Formula & Space group & System & Functional & Remark & Result \\
\hline
1L SnO/Hf(0001) & - & - & ML-r2SCAN+rVV10 & - & unrelaxed work of separation W$_{sep}$ 1.58 J/m² \\
monoclinic Zn$_{20}$Cu$_2$Ni$_6$Ag$_3$Ir$_4$ & P2$_1$, monoclinic & - & ML-r2SCAN meta-GGA & - & free-carrier plasma frequency 3.63 eV \\
Mo3Ga on CdTe(001) & - & - & ML-r2SCAN meta-GGA & - & interfacial energy σ 1.55 J/m² \\
triclinic Ba$_2$Ca$_2$Ga$_2$O$_7$ & P$\bar{1}$, triclinic & - & ML-r2SCAN meta-GGA & - & hole eff. mass 7.4 m_e \\
orthorhombic NbOF$_3$ & Cmcm, orthorhombic & hydrogen in an interstitial position ($\mathrm{H_{i}}$) & ML-DD-RSH-CAM & further charges may be stable & ε(+1/0) − E$_v$ 5.39 eV \\
rhombohedral AlScO$_3$ & R$\bar{3}$c, rhombohedral & potassium in an interstitial position ($\mathrm{K_{i}}$) & an ML model of the study of a defect (r2SCAN+rVV10, against HSE06's band edges) & further charges may be stable & defect formation energy (DFE) with E$_F$ at the center of the band gap, under defect-favoring growth conditions 8.67 eV \\
tetragonal NaTbSe$_2$ & I4$_1$/amd, tetragonal & - & ML-r2SCAN and r2SCAN+rVV10 & - & static k value 14.2 \\
a-Si$_7$Te$_{61}$S$_{32}$ (at.%) & - & - & ML-r2SCAN+rVV10 & a learned potential made the glass & dens. 4.59 g/cm³ \\
LaScO3/La0.5Bi0.5ScO3 on KTa0.25Nb0.75O3(001) & - & - & an ML model of a dielectric-dependent hybrid + SOC & this method failed a lab check & CBO (La$_{0.5}$Bi$_{0.5}$ScO$_3$ relative to LaScO$_3$) -1.50 eV \\
InB7O12 & P-1 & (110) surface, from the bulk band edges & ML-r2SCAN meta-GGA & - & IP 7.94 eV \\
cubic RhSbO & P2$_1$3, cubic & - & ML-DD-r2SCANH with spin-orbit coupling & - & predicted energy band gap 1.14 eV \\
monoclinic Ag$_3$Mg$_2$RuO$_6$ & C2/m, monoclinic & - & ML-r2SCAN0 & - & predicted energy band gap 2.61 eV \\
1L MoSSe (S side down)/IrTe$_2$ & - & - & ML-r2SCAN+rVV10 with HSE06 band edges & this method failed a lab check & Schottky barrier to the conduction band 0.57 eV \\
tetragonal Sc$_5$In$_2$Cr & I4/mmm, tetragonal & (114) facet & ML-RPBE & - & H adsorption energy (RPBE) -1.03 eV \\
orthorhombic Y5IrBi2 & Pnma & - & ML-r2SCAN, quasi-harmonic to first order & - & r2SCAN-calculated average linear thermal expansivity at T = 300 K 11.5 ppm/K \\
orthorhombic LiScS$_2$ & Pna2$_1$, orthorhombic & magnesium-on-scandium substitution (MgSc) & an ML model of the study of a defect (r2SCAN, against HSE06's band edges) & further charges may be stable & defect formation energy (DFE) with E$_F$ at the center of the band gap, under defect-favoring growth conditions 0.26 eV \\